Predictions of a model fitted to DFT for materials that may not exist

Q: What does ML-DFT-r2SCAN give for BaO8TeTi2 (space group C2/m, #12)?
A: The electronic permittivity is 3.61.